These calculated values have been blurred a little, so none is exact

## orthorhombic F₃Y, platinum hopping between interstitial positions, neutral charge state
approximate r2SCAN results
migration barrier (along [0 1 0]): 1.46 eV

## monoclinic HfO₂, Si_Hf-Al_Hf complex
approximate HSE06 results
remark: some electrons of Al_Hf–Si_Hf(-3) may be the host's own; some electrons of Si_Hf(-2) may be the host's own
binding energy (positive if they attract) (Al_Hf(-1) + Si_Hf(-2) → Al_Hf–Si_Hf(-3)): -0.3 eV

## monoclinic Ga₂O₃, N_O-Al_Ga complex
approximate HSE06 results
remark: Al_Ga–N_O(+4) has rearranged away from the named sites; the host may rearrange around Al_Ga–N_O(+4)
binding energy (positive if they attract) (Al_Ga(0) + N_O(+4) → Al_Ga–N_O(+4)): 0.05 eV

## hexagonal La₂O₃, Si_La-Al_La complex
approximate HSE06 results
transition level above valence band (+1/-1): 4.8 eV

## AlN (P63mc), S migration by the vacancy mechanism, wurtzite, on N's site, paired with a vacancy of N, charge +2
approximate HSE06 results
remark: The guest and the vacancy have formal charges of one sign, so they may repel, and be kept together only by the definition
migration barrier (within the (0 0 1) plane): 4.93 eV

## ordered Hf₀.₅Zr₀.₅O₂ (Pc), Hᵢ-La_Zr complex, long-range-ordered alloy
approximate HSE06 results
remark: the host may rearrange around La_Zr–H_i(+2); the host may rearrange around La_Zr(+1)
binding energy (positive if they attract) (La_Zr(+1) + H_i(+1) → La_Zr–H_i(+2)): -0.33 eV

## diamond cubic Si (Fd-3m), Au on Si's site next to Se on Si's site
approximate HSE06 results
transition level below conduction band (+1/0): 0.61 eV

## wurtzite GaN (P6₃mc), V_Ga-B_Ga complex
approximate HSE06 results
remark: B_Ga–v_Ga can rearrange into a lower defect
binding energy (positive if they attract) (B_Ga(0) + v_Ga(+1) → B_Ga–v_Ga(+1)): 0.76 eV